Every entry in this file is a machine-learned estimate of what the listed functional would return, not a calculated or measured result. Some random noise has been added.

The ML-predicted HSE06 prediction for the neutral-pair binding energy (positive when the pair is more stable than its separate neutral parts) of a pair of adjacent defects in rutile GeO2 comprising a single F atom replacing O and N at a site normally held by O is 2.9 eV.
Within ML-predicted HSE06, the binding energy (energy released when two neutral defects form a neutral pair) for an extra Ru atom between lattice sites next to one Ta atom in an interstitial position in GeO2 (P3121) comes to 1.1 eV.
The ML-predicted HSE06 value of the neutral-pair binding energy (positive when the pair is more stable than its separate neutral parts) for the Cl_O substitutional defect and substitutional Mn on the N site on neighbouring sites in Si2N2O (Cmc21) is 4.3 eV.
We consider the nearest-neighbour pair of Ru occupying one Zr site and substitutional Pd on the Zr site in monoclinic ZrO2 (remark: all defects neutral), for which the ML-predicted HSE06 pair binding energy is 1.3 eV.
In the case of monolayer WSe2 containing Au on the W sublattice and the Li adatom as nearest neighbours, the neutral-pair binding energy from ML-predicted HSE06 is 1.5 eV.
The ML-predicted HSE06 number for the pairing energy (isolated neutral defects minus neutral pair, positive if bound) of a pair of adjacent defects in BeO (P63mc) comprising a single Be vacancy and an interstitial Cu atom is about 11.3 eV.
ML-predicted HSE06 | substitutional N on the O site as a nearest neighbour of an interstitial F atom in bixbyite Y2O3 (remark: all defects neutral) | pair binding energy | 0.50 eV
For substitutional Te on the O site directly beside an interstitial Mn atom in Si2N2O (Cmc21), ML-predicted HSE06 gives the pair binding energy (energy of the isolated neutral defects minus that of the neutral pair) as 0.0 eV.
For a complex of one Mn atom adsorbed on the sheet and a single H adatom at nearest-neighbour separation in monolayer WS2, the neutral binding energy (referenced to the two isolated neutral defects, positive if pairing is favoured) expected from ML-predicted HSE06 is 2.09 eV.
Here the binding energy (separated minus paired, all defects neutral) for the 1NN complex of Mg at a site normally held by N with Mn substituting for Si in Si2N2O (Cmc21) is given by ML-predicted HSE06 as 2.47 eV.
The defect-pair binding energy (all species neutral, positive for attraction) for monolayer MoTe2 with the Co adatom sitting right next to an extra Al atom on the monolayer, according to ML-predicted HSE06, is 2.2 eV.
